# Neural-network predictions for known or invented materials

Formula & Symmetry & System & Method & Remark & Result \\
\hline
Sr5Mg6Al4Pd3 & P42/mmc & - & ML-DFT (r2SCAN) & - & G-modulus 23.2 GPa \\
melt-quenched amorphous Si$_{43}$Te$_{29}$Se$_{28}$ & - & - & ML-r2SCAN+rVV10 & a learned potential made the glass & density 3.72 g cm⁻³ \\
CsTl2LaSeS2 & P21/m & - & ML-r2SCAN+rVV10 & - & estimated VBM–CBM gap 1.79 eV \\
K$_2$TeI$_6$ & Fm-3m & - & ML-rev-vdW-DF2 & - & estimated VBM–CBM gap 0.94 eV \\
Cd$_2$Al$_2$Be$_3$O$_8$(110) surface & Pna2$_1$ & from the bulk band edges & ML-DFT (r2SCAN) & - & VBM depth below vacuum 6.64 eV \\
MnSrBaTe$_3$ & Cmcm & - & ML-r2SCAN+rVV10 & - & hole effective mass m$_p$* 1.95 m₀ \\
NaSbO$_3$/BiGaO$_3$ heterostructure, (001) orientation, at the in-plane lattice constant of Sr$_{0.5}$Pb$_{0.5}$Hf$_{0.5}$Ti$_{0.5}$O$_3$ & - & - & an ML model of a dielectric-dependent hybrid + spin-orbit coupling & this method failed a lab check & ΔE$_v$ (NaSbO$_3$ relative to BiGaO$_3$) -1.40 eV \\
Ag$_3$Mn$_4$TiHf$_3$LiO$_{16}$(010) surface & P-1 & from the bulk band edges & ML-hybrid DFT (HSE06) & - & VBM depth below vacuum 6.10 eV \\
AlOs$_4$FeB$_2$(11-20) surface & P-6m2 & - & ML-DFT (r2SCAN) & - & surface energy 2.69 J/m^2 \\
MgLa & P-3m1 & - & ML-PBEsol + spin-orbit coupling & - & room-temperature resistivity 83 uOhm cm \\
Pt$_4$TeSe$_3$ & Pm & - & ML-r2SCAN+rVV10 & without LO-TO splitting & highest optical phonon frequency at Γ 250 1/cm \\
Na$_3$As(0001) on top of Ag$_2$BaS$_2$(0001), lattice match 3 & - & - & ML-r2SCAN+rVV10 & this method failed a lab check & separation work 1.03 J/m^2 \\
InYCa$_2$S$_5$(100) surface & Cmc2$_1$ & from the bulk band edges & ML-hybrid DFT (HSE06) & - & VBM depth below vacuum 5.99 eV \\
melt-quenched amorphous 88.9HfO$_2$-5.6La$_2$O$_3$-5.6Al$_2$O$_3$ (mol%) & - & - & ML-r2SCAN+rVV10 & a learned potential made the glass & energy of formation from the elements -3.71 eV/atom \\
RuP$_2$(010)/BaTiF$_6$(10-10) interface & - & - & ML-r2SCAN+rVV10 with HSE06 band edges & - & ΔE$_v$ (RuP$_2$ relative to BaTiF$_6$) 4.92 eV \\
Tl$_3$Pd on an a-SiO$_2$ substrate & - & - & ML-DFT (r2SCAN) & a learned potential made the glass & unrelaxed interfacial separation energy per unit area 0.09 J/m^2 \\